Estimates, from a fitted model

compound | ML-estimated energy gap [eV]
KLa(SeS3)2: 2.23
Hg2H7Os2: 2.21
Ba0.3Sr0.7TiO3: 3.35
Er2S2O7: 6.35
Mn(AsO2)2: 3.18
Ba3NdErS6 (R-3c): 2.63
P0.4As0.6OCl3: 3.47
Ba2Mn1.98Ni0.02Sb2O: 0.57